Machine-learning estimates:

P3ZnSn4 (Pmmn); ML-r²SCAN; plasma frequency 4.41 eV
V5Ge21Ir4Pd29 (I4/mmm, #139); ML-r²SCAN; plasma frequency 2.34 eV
La2TiPt4Al3 (P-4m2, #115); ML-r²SCAN; plasma frequency 2.86 eV
Ba8Nd3YZn4O24 (Fm-3m, #225); ML-r²SCAN; plasma frequency 1.74 eV
LaCo4Cu (P-6m2, #187); ML-r²SCAN; plasma frequency 3.74 eV
MoZnAuPt (I-4m2, #119); ML-r²SCAN; plasma frequency 4.77 eV
PrZn12Ru2 (P63mc, #186); ML-r²SCAN; plasma frequency 2.67 eV
Ni5Te8 (F-43m, #216); ML-r²SCAN; plasma frequency 3.06 eV
NdIn2SnS2 (Pmm2, #25); ML-r²SCAN+rVV10; plasma frequency 4.32 eV
SrTa18Fe10Mo2Pt6 (R-3m, #166); ML-r²SCAN; plasma frequency 2.02 eV
V6NiPt (R3, #146); ML-r²SCAN; plasma frequency 2.37 eV
Sc3P2 (P4/mbm, #127); ML-r²SCAN; plasma frequency 2.42 eV
ordered Mg0.5Zn0.5Rh3 (C2/m, #12); ML-r²SCAN; plasma frequency 3.46 eV
Ba2SrCa2LaSn18 (P4mm, #99); ML-r²SCAN; plasma frequency 3.96 eV
Zn5In5Ag12Sn2 (Cmmm, #65); ML-r²SCAN; plasma frequency 6.22 eV
V2NiPd8 (Cccm, #66); ML-r²SCAN; plasma frequency 2.81 eV
Cr4RuC4 (R3m, #160); ML-r²SCAN; plasma frequency 3.01 eV
La2CoGa (Amm2, #38); ML-r²SCAN; plasma frequency 2.21 eV
TiCo3 (R-3m); ML-r²SCAN; plasma frequency 3.21 eV
Ga2Fe8Pt6Rh5 (P-3m1, #164); ML-r²SCAN; plasma frequency 4.01 eV
MgPdRhSb (P63/m, #176); ML-r²SCAN; plasma frequency 4.33 eV
Y2AgIn8 (Pca21, #29); ML-r²SCAN; plasma frequency 4.33 eV
NiPd3Pb3Se4 (P21, #4); ML-r²SCAN; plasma frequency 1.28 eV
Mg2ScSn3 (P4/mmm, #123); ML-r²SCAN; plasma frequency 6.80 eV
Ni5Ga4Pt (P4/mmm, #123); ML-r²SCAN; plasma frequency 5.77 eV
ZrCo12B6 (R-3m, #166); ML-r²SCAN; plasma frequency 2.85 eV
UH3In2C2 (P3m1, #156); ML-r²SCAN; plasma frequency 1.89 eV
Bi2AuS5 (Pnma, #62); ML-r²SCAN; plasma frequency 1.67 eV
Hf4CoGa (F-43m, #216); ML-r²SCAN; plasma frequency 1.75 eV
La3CoC2 (C2/m, #12); an ML model of the bands' velocities (r²SCAN, with PBEsol's spin-orbit correction); ħω_p (r²SCAN) 1.86 eV
NaLiIrCl6 (P-31c, #163); ML-r²SCAN; plasma frequency 0.84 eV
ZrTiNb2As2C2 (Cm, #8); ML-r²SCAN, from the Fermi surface; average plasma frequency ωp 2.83 eV